Properties predicted by machine learning for known or invented materials

Q: What does ML-r²SCAN+U give for rhombohedral BaNiSe2O8 (R-3, rhombohedral) (evaluated at temperature T = 300 K)?
A: The frequency at 90% cumulative lattice thermal conductivity is 162 cm⁻¹.